Learned estimates of DFT results

ML-DFT-PBEsol gives orthorhombic Sc₅Si₂As₂ (space group Cmce) a bulk modulus of 93 GPa.
ML-DFT-r2SCAN gives MoOsC (space group Pca21) a bulk modulus of 359 GPa.
ML-DFT-r2SCAN predicts that tetragonal Ta₃Mn₂FeAuN₅ (space group P4/mmm) has a bulk modulus of 234 GPa.
ML-r2SCAN+rVV10 predicts that tetragonal CaHf₃S₆ (space group I4₁/amd) has a bulk modulus of 68 GPa.